Machine-learning estimates

We ran ML-DFT (r2SCAN) on amorphous Sc19.4Si14.2Y5.9O48.3N12.1 (remark: a learned potential made the glass) and found that its formation energy is -3.00 eV/atom. We ran ML-r2SCAN+rVV10 on SrCa2I3Cl3 (space group #162) and found that its formation energy is -2.35 eV per atom. When the (100) surface of Hf7SnO16 (space group #119) is calculated with ML-DFT (r2SCAN), the surface energy is 1.50 J/m². When crystalline Zr3HfN4 on amorphous ZrO2 is calculated with ML-DFT (r2SCAN) (remark: a learned potential made the glass; this method failed a lab check), the effective work function is 3.44 eV. When HoTmSi4Ni2 (space group #187) is calculated with ML-DFT (PBEsol), the formation energy is -0.80 eV per atom. We ran ML-DFT (r2SCAN) on Ba2Ca(BO3)2 (space group R-3m) (remark: without LO-TO splitting) and found that its highest zone-center phonon frequency is 1226 cm⁻¹. We ran ML-DFT (r2SCAN) on MgPd14Ru (space group #123) and found that its bulk modulus is 178 GPa. We ran ML-r2SCAN+rVV10 on Cs21Ga7Ge3P18 (space group #63) and found that its hole mass is 4.4 m_e.